# Approximate values from a learned model for possibly hypothetical materials

Q: What does ML-HSE give for barium gold arsenide (Ba₂AuAs) in R3̄m?
A: The predicted band gap with spin-orbit coupling is 1.08 eV.

Task: estimate the ML-r²SCAN+rVV10 result for K₈Nb₂CdO₆F₁₂ in P2₁/c.
Answer: vibrational free energy (600 K) -116 meV/atom

Task: estimate the ML-r²SCAN result for PTbRh in Pnma.
Answer: elastic constant (C13) 102 GPa

Q: What does ML-r²SCAN+rVV10 with HSE06 band edges give for P63/mmc Hf(0001) on Fm-3m Cs2GeF6(111), fit 3 (remark: this method failed a lab check)?
A: The hole barrier is 7.76 eV.